1. Ra6LuY(BO3)6 in R-3: ML-PBE0 estimated electronic band gap 6.64 eV
2. AlBiV₂O₆ (aluminum bismuth vanadium oxide) in R3, No. 146: ML-HSE06 hybrid DFT estimated electronic band gap 2.47 eV
3. KMgVF₆ (potassium magnesium vanadium fluoride) in P4₂nm, No. 102: ML-HSE06 hybrid DFT estimated electronic band gap 3.65 eV
4. BaPdCr₂O₈ (barium palladium chromium oxide) in C2/m, No. 12: ML-HSE06 hybrid DFT estimated electronic band gap 2.33 eV
5. Gd₃NF₆ in P1̄, No. 2: ML-HSE06 hybrid DFT estimated electronic band gap 4.73 eV
6. PdTa₄S₈ (palladium tantalum sulfide) in P6₃/mmc, No. 194: ML-HSE06 hybrid DFT estimated electronic band gap 0.00 eV
7. CaLaAuTe₃ (calcium lanthanum gold telluride) in P2₁/m, No. 11: ML-HSE06 hybrid DFT estimated electronic band gap 0.73 eV
8. intermetallic SnPtNiIn in F4̄3m, No. 216: ML-HSE06 hybrid DFT estimated electronic band gap 0.00 eV
9. La5ZrN6 in P21: ML-HSE06 hybrid DFT estimated electronic band gap 0.00 eV
10. Ag₃VTe₄ (silver vanadium telluride) in P4̄3m, No. 215: ML-DD-r²SCANH with spin-orbit coupling estimated electronic band gap 1.21 eV
11. Sc₆C₂I₁₁ in P1̄, No. 2: ML-HSE06 hybrid DFT estimated electronic band gap 0.90 eV
12. Ti₄BN₂ in P3̄m1, No. 164: ML-HSE06 hybrid DFT estimated electronic band gap 0.00 eV
13. La₂Sb₂O₇ in P1, No. 1: an ML model of an optimally tuned hybrid with spin-orbit coupling estimated electronic band gap 3.81 eV
14. SrLa₁₄NbZn₇O₁₇ in P4̄m2, No. 115: ML-HSE06 hybrid DFT estimated electronic band gap 0.00 eV
15. La₆Gd₂VHg₂O₁₄ in P6₃/mmc, No. 194: ML-HSE06 hybrid DFT estimated electronic band gap 1.45 eV
16. SrCaGa₂GeMoN₆ in P2₁, No. 4: ML-HSE06 hybrid DFT estimated electronic band gap 2.01 eV